Note: every value here is a machine-learned estimate of the named method's result; none was calculated or measured. Some random noise has been added.

The entry for the interface between RuAl(110) and LaAlO3(10-14) (rhombohedral perovskite structure) containing H at a coverage of 0.17 ML (remark: this method failed a lab check: a work of adhesion's change between two substrates) records the ML-estimated r2SCAN+rVV10 relaxed work of separation as 1.63 J/m².
In this work, the relaxed interfacial work of separation for In(101) bonded to Ta2O5(111) (B-type pentoxide structure) with B at 1.10 monolayer coverage in between (remark: this method failed a lab check: a work of adhesion's change between two substrates) at the ML-estimated r2SCAN+rVV10 level is 0.7 J/m2.
When the Sb(0001)-on-β-gallia-type Al2O3(100) interface carrying 11.2 atoms/nm² of B (remark: this method failed a lab check: a work of adhesion's change between two substrates) is treated with ML-estimated r2SCAN+rVV10, the separation energy per unit area (after relaxation, impurity kept on the side that minimizes the energy) is 0.3 J/m2.
The relaxed work of separation (impurity left on the energetically preferred surface) that ML-estimated r2SCAN+rVV10 assigns to the Mo(110)/La2O3(0001) (A-type sesquioxide structure) stack with N at 1/2 monolayer coverage between the layers (remark: this method failed a lab check: a work of adhesion's change between two substrates) is 1.72 J/m2.
For an overlayer of AgMg(110) on ZnTiO3(0001) (ilmenite structure) with 6.8 atoms/nm² of N at the buried interface (remark: not checked against measurements), the relaxed film-substrate work of separation at the ML-estimated r2SCAN level of theory is about 1.02 J/m2.
